Within ML-r2SCAN+U, ScCoF5 (space group C2/c, No. 15) (at 300 K) is found to have an isotopically pure lattice thermal conductivity of 3.16 W/(m K). Within ML-DFT (r2SCAN), Ga2MgGeP4 (space group I-4, No. 82) is found to have a mean lattice thermal conductivity with one isotope of each element at 300 K by the Boltzmann equation in r2SCAN of 33 W/(m K). Within ML-r2SCAN+rVV10, ordered In0.5Al0.5I2 (space group P21/m, No. 11) (at 300 K) is found to have an isotopically pure lattice thermal conductivity of 0.303 W/(m K). Within ML-DFT (r2SCAN), Si2B3O6N (space group Pbcm, No. 57) is found to have a mean lattice thermal conductivity with one isotope of each element at 300 K by the Boltzmann equation in r2SCAN of 13.5 W/(m K). Within ML-DFT (r2SCAN), PtGa2O5 (space group C2/c, No. 15) (at 300 K) is found to have an isotopically pure lattice thermal conductivity of 11.3 W/(m K). Within ML-r2SCAN+rVV10, ThAgKS3 (space group Cmcm, No. 63) (at 300 K) is found to have an isotopically pure lattice thermal conductivity of 1.67 W/(m K). Within ML-DFT (r2SCAN), MoZrMgO6 (space group P42nm, No. 102) (at 300 K) is found to have an isotopically pure lattice thermal conductivity of 3.3 W/(m K). CuLiS (space group F-43m, No. 216) (at 300 K) was studied in ML-r2SCAN+rVV10, where its isotopically pure lattice thermal conductivity equals 2.95 W/(m K). ScGeMoO6 (space group P42nm) (at 300 K) was studied in ML-r2SCAN+U, where its isotopically pure lattice thermal conductivity equals 12.1 W/(m K). Lu5Cu2Bi3O20 (space group P21) was studied in ML-DFT (r2SCAN), where its mean lattice thermal conductivity with one isotope of each element at 300 K by the Boltzmann equation in r2SCAN equals 3.7 W/(m K). Within ML-r2SCAN+rVV10, InK3Sb2 (space group C2/m, No. 12) (temperature: 300) is found to have a mean lattice thermal conductivity with one isotope of each element at 300 K by the Boltzmann equation in r2SCAN of 0.50 W/(m K). Within ML-DFT (r2SCAN), Ac6Te2SeO18 (space group P-1, No. 2) (temperature: 300) is found to have a mean lattice thermal conductivity with one isotope of each element at 300 K by the Boltzmann equation in r2SCAN of 2.12 W/(m K). Within ML-r2SCAN+rVV10, MgRb2GeS4 (space group Cc, No. 9) is found to have a mean lattice thermal conductivity with one isotope of each element at 300 K by the Boltzmann equation in r2SCAN of 0.67 W/(m K). BeCdS2 (space group I-42d, No. 122) (at 300 K) was studied in ML-DFT (r2SCAN), where its isotopically pure lattice thermal conductivity equals 9.4 W/(m K). Within ML-DFT (r2SCAN), Mo2Se3S4 (space group C2) (at 300 K) is found to have an isotopically pure lattice thermal conductivity of 12.7 W/(m K). NaTiSbO5 (space group Pnma) (at 300 K) was studied in ML-DFT (r2SCAN), where its isotopically pure lattice thermal conductivity equals 2.67 W/(m K). CaHgSe2 (space group Pna21, No. 33) (at 300 K) was studied in ML-r2SCAN+rVV10, where its isotopically pure lattice thermal conductivity equals 0.43 W/(m K). Within ML-DFT (r2SCAN), Hf5Rb4O12 (space group P-3m1, No. 164) (at 300 K) is found to have an isotopically pure lattice thermal conductivity of 5.0 W/(m K). Sc2Zr2AsPS12 (space group P-1, No. 2) (temperature: 300) was studied in ML-DFT (r2SCAN), where its mean lattice thermal conductivity with one isotope of each element at 300 K by the Boltzmann equation in r2SCAN equals 1.70 W/(m K). VRuO4 (space group I41md) (at 300 K) was studied in ML-DFT (r2SCAN), where its isotopically pure lattice thermal conductivity equals 13.2 W/(m K). Zn2OS (space group I-42d, No. 122) (at 300 K) was studied in ML-DFT (r2SCAN), where its isotopically pure lattice thermal conductivity equals 21.7 W/(m K). Within ML-DFT (r2SCAN), IrBa2O4 (space group C2, No. 5) is found to have a mean lattice thermal conductivity with one isotope of each element at 300 K by the Boltzmann equation in r2SCAN of 1.98 W/(m K). Within ML-r2SCAN+rVV10, Sb2Te5 (space group C2/m, No. 12) (at 300 K) is found to have an isotopically pure lattice thermal conductivity of 0.99 W/(m K). In5Ta3Si7Se18S5 (space group R3c, No. 161) (temperature: 300) was studied in ML-r2SCAN+rVV10, where its mean lattice thermal conductivity with one isotope of each element at 300 K by the Boltzmann equation in r2SCAN equals 1.00 W/(m K).